Estimates, from a fitted model

For each compound: ML-estimated Poisson's ratio ν; ML-estimated melting temperature T_m [K]; ML-estimated highest phonon frequency ω_max [cm⁻¹]; ML-estimated Debye temperature [K]
La-W compound LaW: 0.33 1600 190 160
copper iodide CuI2: 0.29 650 184 130
LaSc2Nb0.07Ta0.93O7: 0.27 2300 860 480
aluminum silver fluoride AlAg4F7: 0.38 880 599 240
Cr-Mo compound Cr2Mo3: 0.29 2400 295 480
C2Ru3: 0.31 1900 689 520
Ti2Ga0.03CSn0.97: 0.23 2200 623 500
Mg(GaC)2: 0.24 1500 620 540